| Crystal | Symmetry | Case | Method | Remark | Result |
|---|---|---|---|---|---|
| KSc(CO3)2 | R-3c, No. 167 | (10-14) surface plane | ML-PBEsol | - | VBM depth below vacuum 6.10 eV |
| Au4Cd3Y | Pmma | (221) surface | ML-r2SCAN | - | work function φ 4.13 eV |
| SiAsTeSe glass (atomic ratio Si:As:Te:Se = 41:30:25:4) | - | - | an ML model of a learned potential | - | mass density (ρ) 4.07 g/cm³ |
| Ca3GeH2 | C2/m | - | ML-r²SCAN+rVV10 | - | estimated bandgap 0.50 eV |
| Ca0.5Pb0.5Zr0.25Ti0.75O3/KTa0.75Nb0.25O3 on KNbO3(001) | - | - | an ML model of a dielectric-dependent hybrid+SOC | this method failed a lab check | hole barrier from Ca0.5Pb0.5Zr0.25Ti0.75O3 into KTa0.75Nb0.25O3 1.21 eV |
| YAgZnF6 | P-31c, No. 163 | - | ML-r2SCAN | - | CBM effective mass 0.57 m_0 |
| TiN(100)–1L α-In2Se3 (octahedral In down) interface | - | - | ML-r²SCAN+rVV10 with HSE06 band edges | this method failed a lab check | n-SBH -0.55 eV |
| Sr4MnP4 | P42/nmc, No. 137 | - | ML-r²SCAN+rVV10 | - | bulk modulus K 49.7 GPa |
| YScIr2 | P4/nmm, No. 129 | - | ML-r2SCAN | - | estimated bandgap 0.00 eV |
| Li4TaGaSn2O10 | Pba2, No. 32 | - | ML-r2SCAN | - | static dielectric constant κ 17.6 |
| Mg2Sc2Cu3Ge3 | P3m1 | - | ML-r2SCAN | - | bulk modulus K 90 GPa |
| LiTiAl2 | I4/mmm, No. 139 | - | ML-PBEsol+SOC | - | room-temperature resistivity 25.2 μΩ-cm |
| Pb(111) on a TiSi-ended Mn5Si3-type Ti5Si3(0001) substrate | - | - | ML-r²SCAN+rVV10 | this method failed a lab check | separation work 1.56 J/m^2 |
| Ti3La on amorphous SiO2 | - | - | ML-r2SCAN | a learned potential made the glass; this method failed a lab check | EWF 3.16 eV |
| ordered Sc0.125Al0.875N | Cm, No. 8 | N-site C (C(N)) | ML-r²SCAN with HSE06 band edges | further charges may be stable | transition level ε(0/-1) measured from the VBM 1.96 eV |
| Rb6Ac3LaSc2Te12 | Pc, No. 7 | - | ML-r²SCAN+rVV10 | - | estimated bandgap 1.75 eV |